Estimates for ideal, clean interfaces

Fm-3m Pt(111) on I4/mmm La2O2Te(101) by surrogate r²SCAN+rVV10 (remark: this method failed a lab check: work of separation) → W_sep 1.15 J/m²
tetragonal NbAs(001)/tetragonal Sr4As2O(001) junction by surrogate r²SCAN+rVV10 (remark: this method failed a lab check: work of separation) → W_sep 1.57 J/m²
cubic Na2S(110)/orthorhombic Ca3AsN(100) junction by surrogate r²SCAN+rVV10 → W_sep 0.65 J/m²
NiSi2(111)/Os(0001) interface by surrogate r²SCAN+rVV10 (remark: this method has passed no lab check, and failed one on pairs that react) → W_sep 4.16 J/m²
hexagonal Nb2AlC(10-10)/tetragonal GdVO4(100) junction by surrogate r²SCAN+rVV10 (remark: this method failed a lab check: work of separation) → W_sep 1.03 J/m²
cubic Nb(110)/tetragonal Ba3In2O6(001) junction by surrogate r²SCAN+rVV10 (remark: this method failed a lab check: work of separation) → W_sep 1.65 J/m²
TaN(10-11) (P-6m2)/cubic SiGe(110) junction by surrogate r²SCAN+rVV10 (remark: this method failed a lab check: work of separation) → W_sep 3.43 J/m²
tetragonal Mo3B2(100)/orthorhombic TaIrTe4(001) junction by surrogate r²SCAN+rVV10 → W_sep 1.78 J/m²
orthorhombic BaPd(111)/cubic YbIn(100) junction by surrogate r²SCAN+rVV10 → W_sep 1.8 J/m²
P-421c Pd4Se(110) on R-3c LaCuO3(11-20) by surrogate r²SCAN+rVV10 → W_sep 2.29 J/m²
P3112 V6C5(0001) on P63/mmc AuSn(0001) by surrogate r²SCAN+rVV10 → W_sep 2.71 J/m²
tetragonal In(001)/tetragonal ZnSnAs2(110) junction by surrogate r²SCAN+rVV10 (remark: this method failed a lab check: work of separation) → W_sep 0.83 J/m²